A fitted model's guesses for real and hypothetical materials (not first-principles results).

- β-(AlxGa1−x)2O3 (x = 0.75)/β-(AlxGa1−x)2O3 (x = 0.375) interface on a (010) β-Ga2O3 substrate: an ML model of a dielectric-dependent hybrid + spin-orbit coupling (remark: this method failed a lab check) valence band offset Ev(β-Al1.5Ga0.5O3) − Ev(β-Al0.75Ga1.25O3) -0.15 eV
- Tl2Sn(PO4)2 [P-3, #147]: ML-DFT (r2SCAN) E_f -2.03 eV/atom
- LaRh2GeZn [P4/nmm, #129]: ML-DFT (r2SCAN) estimated bandgap energy 0.00 eV
- CsCuHfTe3 [Cmcm]: ML-DFT (r2SCAN) plasma frequency ωp 0.43 eV
- RbMnI3 [P-1]: ML-hybrid DFT (HSE06) estimated bandgap energy 4.15 eV
- a-HfO2 with a Cr3Ag overlayer: ML-DFT (r2SCAN) (remark: a learned potential made the glass; this method failed a lab check) gate electrode EWF 3.85 eV
- Ca2In2O5 (010) [Ima2, #46]: ML-DFT (r2SCAN) E_vac − E_VBM 6.04 eV
- amorphous Ca79Mg17Hf4 oxide: ML-r2SCAN with HSE06's shift (remark: a learned potential made the glass; this method failed a lab check) estimated optical gap E_opt from Tauc extrapolation 4.48 eV